According to ML-r²SCAN, a (0001)-oriented surface of ordered Mg2.5Zn0.5B [P-3m1, No. 164] has a surface energy of 0.7 J/m².